Estimates for ideal, clean interfaces

[ML-predicted r2SCAN+rVV10] MgPd(100) [Pm-3m]/ZrOS(100) [P2_13] (remark: this method failed a lab check: work of separation): ideal work of separation = 1.64 J/m²
[ML-predicted r2SCAN+rVV10] Cr5B3(101) [I4/mcm]/SrRuO3(100) [Pnma]: ideal work of separation = 3.57 J/m²
[ML-predicted r2SCAN+rVV10] HoTe(100) [Fm-3m]/V3Sn(100) [Pm-3n]: ideal work of separation = 1.79 J/m²
[ML-predicted r2SCAN+rVV10] Nb2C(100) [Pnma]/Se(10-10) [P3_121] (remark: this method failed a lab check: work of separation): ideal work of separation = 3.78 J/m²
[ML-predicted r2SCAN+rVV10] Pn-3m SiC2N4(110) on Pm-3m SrTiO3(110): ideal work of separation = 1.02 J/m²
[ML-predicted r2SCAN+rVV10] Mo(100) [Im-3m]/InNbO4(11-1) [P2/c] (remark: this method failed a lab check: work of separation): ideal work of separation = 2.58 J/m²
[ML-predicted r2SCAN+rVV10] Os(0001) [P6_3/mmc]/HoTl(111) [Pm-3m]: ideal work of separation = 3.18 J/m²
[ML-predicted r2SCAN+rVV10] UO3(100) [Pm-3m]/TiPtGe(110) [F-43m]: ideal work of separation = 2.15 J/m²
[ML-predicted r2SCAN+rVV10] Pmn21 Ag3PS4(100) on P-3m1 Ge2As2Te5(0001): ideal work of separation = 0.35 J/m²
[ML-predicted r2SCAN+rVV10] Gd2BiO2(103) [I4/mmm]/PdCu3(100) [Pm-3m]: ideal work of separation = 1.7 J/m²
[ML-predicted r2SCAN+rVV10] R-3c Ni3C(01-12) on Pnma Nb2C(100): ideal work of separation = 4.67 J/m²
[ML-predicted r2SCAN+rVV10] Mo(100) [Im-3m]/ThTe(100) [Pm-3m]: ideal work of separation = 3.66 J/m²
[ML-predicted r2SCAN+rVV10] Si(100) [Fd-3m]/KH(100) [Fm-3m]: ideal work of separation = 1.32 J/m²
[ML-predicted r2SCAN+rVV10] SrF2(110) [Fm-3m]/GdScO3(001) [Pnma]: ideal work of separation = 1.19 J/m²
[ML-predicted r2SCAN+rVV10] Fe3C(010) [Pnma]/PtSn(10-10) [P6_3/mmc]: ideal work of separation = 3.07 J/m²
[ML-predicted r2SCAN+rVV10] F-43m BAs(110) on P-3m1 CaCd2As2(0001): ideal work of separation = 0.46 J/m²
[ML-predicted r2SCAN+rVV10] CuAu(110) [P4/mmm]/Ti5Se4(110) [I4/m]: ideal work of separation = 1.42 J/m²
[ML-predicted r2SCAN+rVV10] YSi(001) [Cmcm]/YGa2(10-11) [P6/mmm]: ideal work of separation = 2.51 J/m²
[ML-predicted r2SCAN+rVV10] Pm-3m ScPt(110) on I4/mcm Nb5Si3(110): ideal work of separation = 3.12 J/m²
[ML-predicted r2SCAN+rVV10] Fm-3m Pd(100) on Pnma Ir2Si(100): ideal work of separation = 3.9 J/m²
[ML-predicted r2SCAN+rVV10] NbPd3(101) [I4/mmm]/Pd2Si(11-21) [P-62m]: ideal work of separation = 3.73 J/m²
[ML-predicted r2SCAN+rVV10] Sc(0001)/rutile-structured SnO2(101) (remark: this method failed a lab check: a work of adhesion's change between two substrates): ideal work of separation = 6.82 J/m²
[ML-predicted r2SCAN+rVV10] I41/amd ScPO4(110) on R-3m CuCrO2(1-102): ideal work of separation = 0.98 J/m²
[ML-predicted r2SCAN+rVV10] Cu(001)/FeB-structured TiB(101) (remark: this method has passed no lab check, and failed one on pairs that react): ideal work of separation = 3.2 J/m²
[ML-predicted r2SCAN+rVV10] Al3Sc(111)/rock salt-structured NbN(110) (remark: this method has passed no lab check, and failed one on pairs that react): ideal work of separation = 3.09 J/m²
[ML-predicted r2SCAN+rVV10] Pt3Sn(111)/rutile-structured MgF2(100) (remark: this method failed a lab check: a work of adhesion's change between two substrates): ideal work of separation = 0.41 J/m²
[ML-predicted r2SCAN+rVV10] LaRh(010) [Cmcm]/MgB2(10-11) [P6/mmm]: ideal work of separation = 1.91 J/m²
[ML-predicted r2SCAN+rVV10] Fm-3m ThN(110) on Fd-3m TiW(110) [bcc (110)]: ideal work of separation = 3.12 J/m²
[ML-predicted r2SCAN+rVV10] Tc(0001) [P6_3/mmc]/AgInS2(110) [I-42d] (remark: this method failed a lab check: work of separation): ideal work of separation = 2.19 J/m²
[ML-predicted r2SCAN+rVV10] NbGe2(10-10) [P6_222]/Ni3Sn4(100) [C2/m]: ideal work of separation = 2.93 J/m²
[ML-predicted r2SCAN+rVV10] TaAs(101) [I4_1md]/TiB2(10-11) [P6/mmm]: ideal work of separation = 2.69 J/m²
[ML-predicted r2SCAN+rVV10] NdSb(100) [Fm-3m]/Yb(110) [Fm-3m]: ideal work of separation = 1.18 J/m²